{"compound": "Fe2NaNbP2", "space_group": "P4mm", "method": "ML-r2SCAN", "heat of formation [eV per atom]": -0.55}